- Ho3CuGeSe7 (P63): ML-r2SCAN meta-GGA electron mass (in the ab plane) 0.6 m_e